Surrogate-model predictions

Crystal	Space group	System	Functional	Remark	Result
monoclinic hafnia	-	diffusion of Hf-site In via Hf vacancies, q = -5	ML-r2SCAN meta-GGA	-	migration barrier 2.3 eV
aluminum nitride	-	complex of a Hf-for-Al substitution and an I-for-N substitution	estimated HSE06 hybrid DFT	-	complex binding energy for neutral defects (> 0 is attractive) 1.13 eV
hafnium orthosilicate	I41/amd, no. 141	complex of an Al-for-Si substitution and a Cu interstitial defect	ML-predicted HSE06 hybrid DFT	-	complex binding energy for Al_Si^- + Cu_i^2+ ⇌ (Al_Si-Cu_i)^+ (> 0 is attractive) 1.23 eV
germanium	-	complex of a Te substitutional and a H interstitial defect	surrogate HSE06 hybrid DFT	-	complex binding energy for neutral defects (> 0 is attractive) 1.82 eV
4H-silicon carbide	-	complex of a vanadium-for-Si substitution and a Zn-for-Si substitution	ML-predicted HSE06 hybrid DFT	shallow levels aren't counted	(−/2−) thermodynamic transition level above the valence band edge 2.06 eV
beta-Si3N4	P63/m	As on N's site next to P on Si's site	estimated HSE06 hybrid DFT	-	complex binding energy for As_N^0 + P_Si^+ ⇌ (As_N-P_Si)^+ (> 0 is attractive) 0.67 eV
CdTe	F-43m	Cl migration by the interstitial mechanism, zinc-blende, charge +3	surrogate r2SCAN meta-GGA	-	migration barrier 0.89 eV
molybdenite (molybdenum disulphide)	P63/mmc, no. 194	complex of a Ga-for-Mo substitution and a Mo vacancy	surrogate HSE06 hybrid DFT	-	complex binding energy for neutral defects (> 0 is attractive) 1.29 eV